Machine-learning estimates, not calculations

ML-predicted HSE06 gives the nearest-neighbour configuration of a single N interstitial and the V_Si defect in diamond cubic Si (Fd-3m) a Fermi-level-dependent binding energy at the conduction band's bottom of 2.32 eV.
ML-predicted HSE06 gives the nearest-neighbour pair of Ca on the Ge sublattice and one P atom in place of a host Ge atom in quartz-type GeO2 an energy released by the reaction Ca_Ge(0) + P_Ge(+1) → Ca_Ge–P_Ge(+1) of 1.05 eV.
estimated HSE06 predicts that a nearest-neighbor pair of a Pt atom occupying a C site and P substituting for Si in 4H-SiC has a binding energy (attraction positive) for P_Si(+1) + Pt_C(0) → P_Si–Pt_C(+1) of 0.87 eV.
ML-predicted HSE06 gives Ga on B's site next to Si on B's site in h-BN (remark: shallow levels aren't counted) a +1/0 ionization level above the VBM of 3.38 eV.
ML-HSE06 gives In interstitial with charge +1 in LaAlO3 (rhombohedral) a migration barrier of 1.04 eV.
ML-predicted r2SCAN gives diffusing S interstitials in the -2 charge state in WSe2 (bulk 2H) an energy barrier for diffusion (excluding formation) of 1.46 eV.
ML-HSE06 gives an empty Zr lattice site adjacent to a vacancy left by a missing Zr atom in monoclinic ZrO2 (P21/c) (remark: shallow levels aren't counted) a E(-3/-4) − E_VBM of 2.15 eV.
estimated HSE06 predicts that an extra, interstitial Li atom beside Sb substituting for Zn in zinc-blende ZnS (remark: shallow levels aren't counted) has a charge transition level (+2/+1) below the conduction band minimum of 1.5 eV.